Estimated by a model fitted to DFT

At the estimated HSE06 level, Y replacing a Hf atom next to a N atom at an interstitial site in monoclinic HfO2 (P21/c) (remark: shallow levels aren't counted) shows a +2/+1 thermodynamic level (from VBM) of 1.24 eV.